Estimates, from a fitted model

For each compound: ML-estimated shear modulus [GPa]; ML-estimated formation energy [eV/at.]
BaFe2Sb1.4P0.6, 38, -0.57
R-3 InFeF6, 28, -2.66
Ta0.03Nb0.97C0.964, 200, -0.73
Ca0.0095Mg0.01Mn0.98Cd0.0005CO3, 48, -1.86
TiOsO4, 100, -2.13
Ba6Nb3BiPt3O18, 54, -2.53
CaP2, 33, -0.87
Hf4AlC3 (No. 194), 130, -0.96
Mg2S, 27, -1.06
Ba0.92Ni4Sb1.3Sn10.7, 38, -0.32
Na2ZnO2, 31, -1.64
Ni2TiSiO6, 90, -2.41
Ag2As6Ba3Cu2O21, 26, -1.73
TaC0.392Co0.588, 110, -0.42
AlSi2, 45, 0.03
TeWO6, 90, -1.61
TiRh2, 90, -0.62
Au3Ge, 20, 0.01
Dy2BaAl2S7, 28, -2.01
RhGe2, 60, -0.41
Sc2TeO6, 90, -2.78
Mg1.92Zn0.08Si0.44Sn0.55Bi0.01, 37, -0.24
ErAl4, 40, -0.33
Nd2SrIn2O7, 67, -2.90
Sm2BaAl2O7, 100, -3.63
Sn0.06Ge0.94C1.017B0.015, 140, 0.22
Fm-3m MnAlTl2, 16, 0.07
MnIr2 (No. 227), 140, -0.20
TaSi1.9Ge0.1 (No. 180), 150, -0.46
Cs2Sr2Ni2NF7, 25, -2.75
ReGe4, 90, -0.04
KScP2Se7, 10, -0.78